# Learned estimates of DFT results for real and hypothetical materials (not calculations)

| crystal | space group | system | functional | remark | result |
|---|---|---|---|---|---|
| Ga2N4SnZn(010) surface | No. 31 | - | ML-r2SCAN+rVV10 | - | surface energy σ 1.70 J m⁻² |
| Al2Ba2S6Zn | No. 12 | - | ML-r²SCAN | - | effective hole mass 1.04 m₀ |
| glassy Zr26.8Y13.8O29.7N29.7 | - | - | ML-r2SCAN with HSE06's shift | a learned potential made the glass; this method failed a lab check | estimated optical band gap E_g from the Tauc plot 3.05 eV |
| B10GeRh5V6 | No. 2 | - | ML-HSE | - | estimated energy band gap 0.00 eV |
| amorphous Ni52Zr28Hf20 oxide | - | - | ML-r2SCAN+rVV10 | a learned potential made the glass | energy of formation -2.89 eV/atom |
| BaF7Mo | No. 4 | - | ML-r2SCAN+U and HSE06 | - | ε_∞ 2.46 |
| pyrochlore O7Sn2Tb2(100) surface | - | - | ML-r²SCAN | 4f levels left out | ionization energy 4.84 eV |
| In4KNa3Te8 | No. 49 | - | ML-r2SCAN+rVV10 | - | formation energy per atom -0.76 eV/atom |
| Co2Mg2O12TeV | No. 5 | - | ML-r2SCAN+U | - | static ε_r 15.0 |
| N2SrTh | No. 83 | - | ML-HSE | - | estimated energy band gap 1.75 eV |
| (Po,In)O_x-inserted amorphous SiO2/HfO2 (inserted cations: 75% Po, 25% In) | - | - | ML-r²SCAN | a learned potential made the glass; this method failed a lab check; the HfO2 is largely crystalline | ΔV_th -0.718 V |
| CdP2 | P43212 | O on P's site | ML-r2SCAN with HSE06 band edges | further charges may be stable | (+1/0) CTL above the VBM 1.11 eV |